Neural-network predictions (not simulated directly).

Within ML-r²SCAN with HSE06 band edges, LaZn5 on diamond(001) (remark: this method failed a lab check) is found to have an n-type Schottky barrier height of 4.4 eV.
Within ML-r²SCAN with HSE06 band edges, a NbB/BeTe (001) Schottky junction (remark: this method failed a lab check) is found to have an n-type Schottky barrier height of 2.0 eV.
a ScCu₂Ga/6H-SiC (0001̄) Schottky junction was studied in ML-r²SCAN with HSE06 band edges (remark: this method failed a lab check), where its n-type Schottky barrier height equals 0.9 eV.
Within ML-r²SCAN with HSE06 band edges, ZrIr2 on Si(111) (remark: this method failed a lab check) is found to have an n-type Schottky barrier height of 0.5 eV.
Within ML-r²SCAN with HSE06 band edges, Ti2Ga on 4H-SiC(0001) (remark: this method failed a lab check) is found to have an n-type Schottky barrier height of 0.9 eV.
Within ML-r²SCAN with HSE06 band edges, a Sc₃In/3C-SiC (100) Schottky junction (remark: this method failed a lab check) is found to have an n-type Schottky barrier height of 0.2 eV.
a Ru/SiGe (100) Schottky junction was studied in ML-r²SCAN with HSE06 band edges (remark: this method failed a lab check), where its n-type Schottky barrier height equals 0.7 eV.
a TaV₂/AlN (0001̄) Schottky junction was studied in ML-r²SCAN with HSE06 band edges (remark: this method failed a lab check), where its n-type Schottky barrier height equals 1.8 eV.